Approximate values from a learned model for known or invented materials (not simulated directly).

When a (11-20)-oriented surface of Ba2LaSbO6 (R-3) (from the bulk band edges) is calculated with ML-DFT-r2SCAN, the electron affinity (EA) is 1.1 eV.

We ran ML-r²SCAN+rVV10 on a (0001)-oriented surface of BiGeTe3 (P-31m) (from the bulk band edges) and found that its electron affinity (EA) is 4.5 eV.

When a (110)-oriented surface of AgZn2ScS4 (I-42m) (from the bulk band edges) is calculated with ML-DFT-r2SCAN, the electron affinity (EA) is 3.9 eV.

We ran ML-DFT-HSE06 on the (01-12) surface of BiMg2AlO6 (R3) (from the bulk band edges) and found that its electron affinity (EA) is 4.8 eV.

When a (110)-oriented surface of Cu2In2Te3S (C2) (from the bulk band edges) is calculated with ML-DFT-HSE06, the electron affinity (EA) is 4.3 eV.

We ran ML-DFT-r2SCAN on the (210) surface of ZnBi2Se4 (Fd-3m) (from the bulk band edges) and found that its electron affinity (EA) is 4.5 eV.

When a (11-20)-oriented surface of Rb2AgCoO4 (P31c) (from the bulk band edges) is calculated with ML-r²SCAN+U, the electron affinity (EA) is 2.8 eV.

When the (100) surface of NaAl5S8 (P-1) (from the bulk band edges) is calculated with ML-DFT-r2SCAN, the electron affinity (EA) is 3.5 eV.

We ran ML-r²SCAN+rVV10 on a (110)-oriented surface of Cs3SmAs2S8 (C2/c) (from the bulk band edges) (remark: 4f levels left out) and found that its electron affinity (EA) is 3.4 eV.

When the (101) surface of RbBiF4 (Pnma) (from the bulk band edges) is calculated with ML-DFT-HSE06, the electron affinity (EA) is 1.4 eV.

We ran ML-DFT-HSE06 on a (10-10)-oriented surface of K3Mo2Cl9 (P63/mmc) (from the bulk band edges) and found that its electron affinity (EA) is 2.3 eV.

When a (001)-oriented surface of YNbO4 (I41/a) (from the bulk band edges) is calculated with ML-DFT-HSE06, the electron affinity (EA) is 3.0 eV.

When a (131)-oriented surface of As2S3 (C2/m) (from the bulk band edges) is calculated with ML-DFT-r2SCAN, the electron affinity (EA) is 4.6 eV.

We ran ML-r²SCAN+U on a (001)-oriented surface of RbMnP2O7 (P21/c) (from the bulk band edges) and found that its electron affinity (EA) is 5.8 eV.

When a (101)-oriented surface of Ga4CoSe7 (P42/m) (from the bulk band edges) is calculated with ML-DFT-r2SCAN, the electron affinity (EA) is 4.4 eV.

When a (0001)-oriented surface of PtSeO5 (P3) (from the bulk band edges) is calculated with ML-DFT-r2SCAN, the electron affinity (EA) is 7.5 eV.

We ran ML-DFT-r2SCAN on the (102) surface of GdMnPO (P4/nmm) (from the bulk band edges) and found that its electron affinity (EA) is 3.2 eV.

When a (001)-oriented surface of MgMoSnO6 (P21212) (from the bulk band edges) is calculated with ML-DFT-HSE06, the electron affinity (EA) is 5.3 eV.

We ran ML-DFT-r2SCAN on a (001)-oriented surface of Cs3La2AuS4 (P21/m) (from the bulk band edges) and found that its electron affinity (EA) is 0.8 eV.

When a (10-11)-oriented surface of W3TeSe5 (R3m) (from the bulk band edges) is calculated with ML-r²SCAN+rVV10, the electron affinity (EA) is 4.0 eV.

We ran ML-r²SCAN+rVV10 on a (001)-oriented surface of HClO3 (P212121) (from the bulk band edges) and found that its electron affinity (EA) is 2.6 eV.

When the (131) surface of Mg3Th2ZrN6 (C2/m) (from the bulk band edges) is calculated with ML-DFT-r2SCAN, the electron affinity (EA) is 2.0 eV.

We ran ML-DFT-r2SCAN on a (110)-oriented surface of Rb2SiP2 (Ibam) (from the bulk band edges) and found that its electron affinity (EA) is 0.3 eV.

We ran ML-DFT-HSE06 on a (010)-oriented surface of SrMgBi2O7 (Ama2) (from the bulk band edges) and found that its electron affinity (EA) is 5.1 eV.

When the (100) surface of MgTi5O11 (Pnma) (from the bulk band edges) is calculated with ML-DFT-r2SCAN, the electron affinity (EA) is 4.3 eV.

When a (110)-oriented surface of Ni4Mo4O17(O2) (P1) (from the bulk band edges) is calculated with ML-DFT-HSE06, the electron affinity (EA) is 5.8 eV.

When a (001)-oriented surface of Pb2La2Cr3MoO12 (C2/m) (from the bulk band edges) is calculated with ML-r²SCAN+U, the electron affinity (EA) is 2.9 eV.

We ran ML-DFT-r2SCAN on a (010)-oriented surface of Ca2YSbO6 (P21/c) (from the bulk band edges) and found that its electron affinity (EA) is 2.1 eV.

We ran ML-DFT-HSE06 on the (001) surface of SrSnSiS4 (P21/m) (from the bulk band edges) and found that its electron affinity (EA) is 3.1 eV.

We ran ML-DFT-r2SCAN on the (10-1) surface of NaLa2WO6 (P2/c) (from the bulk band edges) and found that its electron affinity (EA) is 2.0 eV.

We ran ML-DFT-HSE06 on a (102)-oriented surface of MoBe2GaS4 (I-42m) (from the bulk band edges) and found that its electron affinity (EA) is 3.8 eV.

When a (10-10)-oriented surface of SrZn3ScGaO7 (P63mc) (from the bulk band edges) is calculated with ML-DFT-r2SCAN, the electron affinity (EA) is 3.1 eV.